ML estimates for possibly hypothetical materials.

| Crystal | Space group | System | Method | Remark | Result |
|---|---|---|---|---|---|
| HfW2 (110)/NaO (10-10) | - | - | ML-r2SCAN+rVV10 | this method failed a lab check | W_sep 5.45 J/m2 |
| amorphous Bi20P11Sn10Ti59 | - | - | ML-r2SCAN+rVV10 | a learned potential made the glass | formation energy relative to the pure elements -0.36 eV/atom |
| Ge1 La2 Ru1 | P21/m, No. 11 | (100) face | ML-RPBE | - | E_ad of H using RPBE -0.67 eV |
| Y3Ga4Si2 | C2/m | (130) surface | ML-r²SCAN | - | surface energy γ 1.13 J/m2 |
| HfGeO4 (112) with a CuAu (101) overlayer | - | - | ML-r2SCAN+rVV10 with HSE06 band edges | - | electron Schottky barrier 3.16 eV |
| Y3Si2Ge2Pd4 | P4 | - | ML-r²SCAN | - | Drude plasma energy ħΩ_p 3.29 eV |
| CoAl/BAs (001) stack | - | - | ML-r²SCAN | - | interface energy 1.51 J/m2 |
| As1 Ga1 Mg1 S1 | Pca21, No. 29 | temperature: 300 | ML-r²SCAN | - | Tr(κ_L)/3 of the isotopically pure material at room temperature (BTE, r2SCAN functional) 16.1 W m⁻¹ K⁻¹ |